Fm-3m Ir(111) on P-3m1 CaMg2Sb2(0001); ML-r²SCAN+rVV10 with HSE06 band edges (remark: this method failed a lab check); electron barrier 0.4 eV
Ti2Ga on diamond(111); ML-r²SCAN with HSE06 band edges (remark: this method failed a lab check); electron barrier 3.9 eV
a-Se<sub>0.39</sub>Te<sub>0.36</sub>Sb<sub>0.25</sub>; ML-r2SCAN (remark: a learned potential made the glass); static dielectric constant 34
film of P4<sub>2</sub>/mnm CoF<sub>2</sub> (100) on P-1 In<sub>4</sub>Sn<sub>3</sub>O<sub>12</sub> (001); ML-r²SCAN+rVV10 (remark: this method failed a lab check); work of separation 1.4 J/m²
K (110) coating on HfO<sub>2</sub> (210) (polar orthorhombic hafnia structure); ML-r²SCAN+rVV10 with HSE06 band edges; electron barrier 1.4 eV
Tb5ZnSe4 [I4/m], neutral Se vacancy, Se-rich; ML-r²SCAN+rVV10; defect formation energy 5.0 eV
C<sub>8</sub>H<sub>21</sub>NO<sub>4</sub>S [No. 2]; ML-HSEsol (remark: without LO-TO splitting); top optical phonon 3389 cm-1
a-S<sub>0.77</sub>Si<sub>0.12</sub>Ge<sub>0.11</sub>; ML-r²SCAN+D3 (remark: a learned potential made the glass); formation energy -0.3 eV/atom
Ba<sub>2</sub>CaRuO<sub>6</sub> [No. 87]; ML-r2SCAN; estimated band gap 0.0 eV
AgGaO<sub>2</sub> [No. 122], Ag and Ga on each other's sites, charge: 0; ML-r2SCAN; energy to exchange two nearby atoms 2.5 eV
interface of Sr<sub>x</sub>Ca<sub>1−x</sub>TiO<sub>3</sub> (x = 0.5) with SrTiO<sub>3</sub>, coherently strained to (001)-oriented PrScO<sub>3</sub>; an ML model of a dielectric-dependent hybrid + SOC (remark: this method failed a lab check); electron barrier from the first layer into the second -0.1 eV
Y<sub>3</sub>AgSiSe<sub>7</sub> [No. 173], for T = 300 K; ML-r2SCAN; isotopically pure lattice thermal conductivity 1.1 W/(m K)
LaAg<sub>9</sub>In<sub>2</sub> [No. 141], (001) facet; ML-PBEsol; surface energy 1.0 J/m2
ZrMn<sub>5</sub>Ir<sub>2</sub>Pt [No. 6]; ML-r2SCAN; bulk modulus 145 GPa
Ag<sub>3</sub>SbTe<sub>4</sub> [No. 12]; ML-r²SCAN+rVV10; energy of formation 0.0 eV/atom
Ca<sub>8</sub>Al<sub>3</sub>In<sub>4</sub>GaO<sub>20</sub> [No. 46]; ML-r2SCAN; estimated band gap 2.6 eV
Pm-3m RbMnF3(100) on Ia-3 Lu2O3(100); ML-r²SCAN+rVV10 with HSE06 band edges; valence offset (film less substrate) -0.1 eV
amorphous Si44H24N32 at 2.060 g/cm³; ML-r²SCAN+rVV10 (remark: a learned potential made the glass); formation energy -0.5 eV/atom
alpha-Al, dilute Au solute; ML-r2SCAN; heat of solution from its element -0.5 eV
crystalline Mn on amorphous Al2O3 with 2 O/nm² between them; ML-r2SCAN (remark: a learned potential made the glass; this method failed a lab check); effective work function 4.5 eV
Rh<sub>5</sub>CuIn<sub>6</sub> [No. 59], (001) facet; ML-r2SCAN; work function 4.6 eV
Ti<sub>2</sub>MoPt [No. 123]; ML-r2SCAN; shear modulus 69 GPa
Rb<sub>3</sub>SrNpSb<sub>2</sub>Se<sub>8</sub> [No. 15]; ML-r²SCAN and r²SCAN+rVV10; static permittivity 19
interface of In<sub>0.25</sub>Al<sub>0.75</sub>As<sub>0.5625</sub>P<sub>0.4375</sub> with Al<sub>0.4375</sub>Ga<sub>0.5625</sub>As<sub>0.5</sub>P<sub>0.5</sub>, coherently strained to (001)-oriented Al<sub>0.3125</sub>Ga<sub>0.6875</sub>P; ML-HSE06 + SOC (remark: this method failed a lab check); electron barrier from the first layer into the second 0.3 eV